Within ML-r2SCAN, from the Fermi surface, ZrMn7NbIr (I-4, no. 82) is found to have a mean plasma frequency of 1.3 eV.
Y6SnSi2Se3 (C2/m, no. 12) was studied in ML-r²SCAN, where its plasma frequency equals 2.1 eV.
NiPd3Ga2 (Cmm2, no. 35) was studied in ML-r²SCAN, where its plasma frequency equals 3.9 eV.
Within ML-r²SCAN, ScRu4Ge4 (I41/acd, no. 142) is found to have a plasma frequency of 2.1 eV.
Tb3ZnCo2Cu3Ni15 (R3m) was studied in ML-r²SCAN, where its plasma frequency equals 2.8 eV.
Pd8Pb2O (Immm) was studied in ML-r²SCAN, where its plasma frequency equals 3.5 eV.
Hf2PdAl3 (P63/mmc) was studied in ML-r²SCAN, where its plasma frequency equals 3.4 eV.
Pd9CuGa2 (P4/mmm, no. 123) was studied in ML-r²SCAN, where its plasma frequency equals 4.4 eV.
Within ML-r²SCAN, ScGaZr4 (Immm, no. 71) is found to have a plasma frequency of 3.1 eV.
Ca10Ga4Cu6Rh10O5 (Fm-3m, no. 225) was studied in ML-r²SCAN, where its plasma frequency equals 2.3 eV.
Within ML-r²SCAN, Y2Mg3Al4 (I-43m, no. 217) is found to have a plasma frequency of 3.1 eV.
Nb4VNi14Pt6Au (P-1, no. 2) was studied in ML-r²SCAN, where its plasma frequency equals 2.3 eV.
Within ML-r²SCAN, YNi3In9 (Pmm2, no. 25) is found to have a plasma frequency of 4.1 eV.
Within ML-r²SCAN, Zr6Sc6TaCu3Ir8 (Cmmm) is found to have a plasma frequency of 3.2 eV.
Sr3HfAl2Ni6Pd (P4/nmm, no. 129) was studied in ML-r²SCAN, where its plasma frequency equals 3.2 eV.
CoTa5Cd6 (C2/m, no. 12) was studied in ML-r²SCAN, where its plasma frequency equals 3.1 eV.